Estimated by a model fitted to DFT

Crystal; Symmetry; System; Method; Remark; Result
wurtzite ZnO; P63mc; Ba on Zn's site next to a vacancy of O; estimated HSE06; shallow levels aren't counted; +2/0 charge-state transition energy above the VBM 1.8 eV
silicon; -; Pd on Si's site next to Pd on Si's site; ML-estimated HSE06; shallow levels aren't counted; +1/0 ionization level above the VBM 0.27 eV